# Predictions of a model fitted to DFT for real and hypothetical materials

With ML-HSE06 on a learned potential's paths, we obtain for interstitial F (F_i) diffusion in F3HgK (Pm-3m) (ion charge: -1, path: the easiest) a migration barrier of 0.13 eV.
With ML-r2SCAN meta-GGA, we obtain for the (101) surface of LaAg4 (Cmcm) a work function of 3.57 eV.
With ML-r2SCAN meta-GGA, we obtain for MgTa3Os4 (I41/amd) an estimated band gap of 0.00 eV.
Calculations on a neutral Se vacancy in Zn4SSe3 (P-43m) (Se-rich) with ML-r²SCAN+rVV10 yield a defect formation energy of 3.97 eV.
With ML-r²SCAN+rVV10, we obtain for a single tin impurity atom in Bi (elemental bismuth) (R-3m) a heat of solution from its element of 0.24 eV.
With ML-r2SCAN meta-GGA, we obtain for amorphous zinc germanium tin oxide (Zn0.79Ge0.12Sn0.09O1.21) (remark: a learned potential made the glass) a static dielectric constant of 12.5.
With ML-r²SCAN+rVV10, we obtain for MnS2 (manganese disulphide) (P-3m1) an energy of formation of -0.79 eV per atom.
With ML-r²SCAN+rVV10, we obtain for C6H14O2S2 (P-1) a mean electron mass of 2.42 electron masses.
With ML-r²SCAN+rVV10 with HSE06 band edges, we obtain for a F dopant on a Te site in BeCd3Te4 (P-43m) (at the allowed chemical potentials that minimize its formation energy) (remark: further charges may be stable) a formation energy with Fermi level in mid gap of 2.27 eV.
Calculations on AcO(OH) (Pmn21) with ML-r2SCAN meta-GGA yield a static permittivity of 15.2.
With ML-r2SCAN meta-GGA, we obtain for a-SiO2/a-HfO2 (oxide layer: 50% Li + 50% Ca) (remark: a learned potential made the glass; this method failed a lab check; the HfO2 is largely crystalline) a threshold shift of -0.866 V.
With ML-r²SCAN+rVV10 with HSE06 band edges, we obtain for a N dopant on a S site in ordered ZnTe0.8S0.2 (Imm2) (at the allowed chemical potentials that minimize its formation energy) (remark: further charges may be stable) a formation energy with Fermi level in mid gap of 1.11 eV.